Surrogate-model predictions

Crystal; Theory; Remark; W_sep [J m⁻²]
Ni(110) (Fm3̄m)/BiTi₈O₇(010) (Cmmm); ML-predicted r2SCAN+rVV10; -; 3.23
Al-ended Ta₂AlC(0001) with a Ti(0001) overlayer; ML-predicted r2SCAN+rVV10; this method has passed no lab check, and failed one on pairs that react; 3.91